Neural-network predictions for materials that may not exist:

Q: What does ML-r²SCAN+rVV10 give for KNa2MgWBr9 in R3m?
A: The bulk elastic modulus is 16.8 GPa.

Q: What does ML-r²SCAN+rVV10 give for Er4Sc2Cu2O (erbium scandium copper oxide) in P4_2/mnm?
A: The bulk elastic modulus is 83 GPa.

Task: estimate the ML-r²SCAN result for SrAu6Ga in R-3m.
Answer: bulk elastic modulus 90 GPa

Q: What does ML-r²SCAN give for PdP2O7 in Imma?
A: The bulk elastic modulus is 80 GPa.